| Crystal | Symmetry | System | Method | Remark | Result |
|---|---|---|---|---|---|
| triclinic Cr$_{14}$H$_{38}$N$_4$NiO$_{10}$ | P-1 | - | ML-hybrid DFT (HSE06) | - | predicted band-gap energy 2.71 eV |
| a-SiO$_2$/(Pm,Sc)O$_x$/a-HfO$_2$ (Pm:Sc = 75:25 in the interlayer) | - | - | ML-DFT (r2SCAN) | a learned potential made the glass; this method failed a lab check; the HfO2 is largely crystalline | change in threshold voltage -0.469 V |
| triclinic SmCuW$_2$O$_8$ | P-1 | Sm$_{i}$ | ML-hybrid DFT (HSE06) | further charges may be stable; 4f levels left out | (+/0) thermodynamic transition level above the valence band edge 1.78 eV |
| TeO$_2$(101)–Ag(111) interface | - | - | ML-r2SCAN+rVV10 | this method failed a lab check | work of separation (WoS) 0.55 J m-2 |
| triclinic La$_{12}$Ir$_3$Se$_{14}$S$_7$ | P1 | - | ML-DFT (r2SCAN) | - | modulus of rigidity (G) 28.4 GPa |
| Y6In2RhC2N3 | P63mc | (10-11) surface | ML-DFT (LDA) | - | γ$_{surf}$ 1.47 J m-2 |
| interface between a-Nb$_{0.7}$Al$_{0.3}$O$_{2.2}$ and Si | - | - | ML-r2SCAN with hybrid band edges | a learned potential made the glass; this method failed a lab check | conduction band discontinuity (Nb$_{0.7}$Al$_{0.3}$O$_{2.2}$ relative to Si) 0.33 eV |
| Cd5PoS4 | I-4m2 | Hf on Cd's site | ML-r2SCAN+rVV10 with HSE06 band edges | further charges may be stable | (+/0) thermodynamic transition level above the valence band edge 0.99 eV |
| Ta5P4 | I4/m | (101) surface | ML-DFT (r2SCAN) | - | WF 4.22 eV |
| monoclinic Ca$_2$LaNbO$_6$ | Pc | Mg$_{La}$ | ML-hybrid DFT (HSE06) | further charges may be stable | (0/-) thermodynamic transition level above the valence band edge 0.89 eV |
| LaMg$_3$(111) [Fm-3m]/Rh$_2$S$_3$(100) [Pbcn] | - | - | ML-r2SCAN+rVV10 | this method failed a lab check | work of interfacial separation 2.84 J m-2 |
| cubic NdNiTe | F-43m | - | ML-r2SCAN+rVV10 | - | modulus of rigidity (G) 32.7 GPa |